Approximate values from a learned model for known or invented materials

ML-DFT-r2SCAN run on Sc4Ti3S in Cmmm finished: lowest bulk plasmon energy = 15 eV
ML-DFT-r2SCAN run on EuSc11Ga2Ru2Rh4 in I-4m2 finished: lowest bulk plasmon energy = 13 eV
ML-DFT-r2SCAN run on Sr3Nb9Ge2 in Immm, no. 71 finished: lowest bulk plasmon energy = 15 eV
ML-DFT-r2SCAN run on Pt4Ir2Ag5 in P2/m finished: lowest bulk plasmon energy = 21 eV
ML-DFT-r2SCAN run on AlRuPt in Cm finished: lowest bulk plasmon energy = 20 eV
ML-DFT-r2SCAN run on YbCr2Ni2 in I4/mmm, no. 139 finished: lowest bulk plasmon energy = 13 eV
ML-DFT-r2SCAN run on PtIr2Si2 in C2/m finished: lowest bulk plasmon energy = 23 eV
ML-DFT-r2SCAN run on Sr4Ga3Sn in P4/mmm, no. 123 finished: lowest bulk plasmon energy = 11 eV
ML-DFT-r2SCAN run on ZrMn2Si2 in I4/mmm finished: lowest bulk plasmon energy = 19 eV
ML-DFT-r2SCAN run on CsAg2 in P6_3/mmc, no. 194 finished: lowest bulk plasmon energy = 5 eV
ML-DFT-r2SCAN run on Sr3Ir2Si4 in C2/m, no. 12 finished: lowest bulk plasmon energy = 14 eV
ML-DFT-r2SCAN run on Sc2SbN in P4/nmm, no. 129 finished: lowest bulk plasmon energy = 15 eV
ML-DFT-r2SCAN run on Y2Rh4P3 in I-4m2 finished: lowest bulk plasmon energy = 18 eV
ML-DFT-r2SCAN run on Ru3Rh4 in I4/mmm finished: lowest bulk plasmon energy = 9 eV
ML-DFT-r2SCAN run on K2ZnTe3O12 in R-3m finished: lowest bulk plasmon energy = 2 eV
ML-DFT-r2SCAN run on Ba7LaSi16Ag16 in Cm, no. 8 finished: lowest bulk plasmon energy = 12 eV
ML-DFT-r2SCAN run on SrCoAs2 in P4/nmm, no. 129 finished: lowest bulk plasmon energy = 16 eV
ML-DFT-r2SCAN run on Pr3Mg2Ga3Ni2Os6 in Cmm2 finished: lowest bulk plasmon energy = 16 eV
ML-DFT-r2SCAN run on LaMg4Ge2 in P4_2/mnm, no. 136 finished: lowest bulk plasmon energy = 13 eV
ML-DFT-r2SCAN run on Y3OsPd2 in P4/mmm finished: lowest bulk plasmon energy = 11 eV
ML-DFT-r2SCAN run on V6FeAl2 in Fmm2 finished: lowest bulk plasmon energy = 19 eV
ML-DFT-r2SCAN run on NiPdMg6 in P4/mmm, no. 123 finished: lowest bulk plasmon energy = 12 eV
ML-DFT-r2SCAN run on IrPdZn in Imm2, no. 44 finished: lowest bulk plasmon energy = 17 eV
ML-DFT-r2SCAN run on Ca3Si2Bi2 in P21/m finished: lowest bulk plasmon energy = 13 eV
ML-DFT-r2SCAN run on TiIrBe2 in Fm-3m, no. 225 finished: lowest bulk plasmon energy = 18 eV
ML-DFT-r2SCAN run on Y2InMg2 in P4/mbm, no. 127 finished: lowest bulk plasmon energy = 12 eV
ML-DFT-r2SCAN run on Nb5Ba2 in I4/mmm finished: lowest bulk plasmon energy = 10 eV
ML-DFT-r2SCAN run on Sr3NiAl in P6_3/mmc, no. 194 finished: lowest bulk plasmon energy = 8 eV
ML-r²SCAN+rVV10 run on CuFe4AlS8 in F-43m finished: lowest bulk plasmon energy = 21 eV
ML-DFT-r2SCAN run on Ca6Ag5In in Cmmm finished: lowest bulk plasmon energy = 10 eV
ML-DFT-r2SCAN run on LaMgAl in P63/mmc finished: lowest bulk plasmon energy = 12 eV
ML-DFT-r2SCAN run on La3In4Zn4 in Immm finished: lowest bulk plasmon energy = 12 eV